# Approximate values from a learned model for known or invented materials (not calculations)

ML-r2SCAN run on Li₁₈NbIn₁₅Mo₂S₃₆ (R3m, rhombohedral) finished: predicted E_g = 0.44 eV